Estimated by a model fitted to DFT

crystal; method; remark; work of separation [J/m²]
SrTl(100) [Pm-3m]/LaRh(010) [Cmcm]; ML-estimated r2SCAN+rVV10; -; 1.9
Nb(111) [Im-3m]/AuZn(100) [Pm-3m]; ML-estimated r2SCAN+rVV10; -; 3.9
Pm-3m ThTe(110) on Fd-3m C(111); ML-estimated r2SCAN+rVV10; this method failed a lab check: work of separation; 3.7
Pb(001) on top of MgCO3(10−14); ML-estimated r2SCAN+rVV10; this method failed a lab check: a work of adhesion's change between two substrates; 0.3
Im-3m K(111) on Fm-3m PbS(111); ML-estimated r2SCAN+rVV10; this method failed a lab check: work of separation; 1
PrH2(111) [Fm-3m]/BN(0001) [P63/mmc]; ML-estimated r2SCAN+rVV10; this method failed a lab check: work of separation; 0.2
P63/mmc NiAs(10-11) on C2 Ni5Ge3(100); ML-estimated r2SCAN+rVV10; -; 2.8
CuAl(001) [C2/m]/ThO2(111) [Fm-3m]; ML-estimated r2SCAN+rVV10; this method failed a lab check: work of separation; 1.2